Surrogate-model predictions

Calculations on P4/mcc NbTe4(100) on Cmcm FeAl6(111) with ML-predicted r2SCAN+rVV10 yield a W$_{sep}$ of 0.96 J m⁻².